Rough figures, taken from calculations and perturbed at random

monoclinic HfO$_{2}$ (space group P2$_{1}$/c), Ca dopant on a Hf site adjacent to a Ti dopant on a Hf site
functional: approximate hybrid DFT (HSE06)
association energy for E$_{F}$ at the CBM (positive if bound): -0.32 eV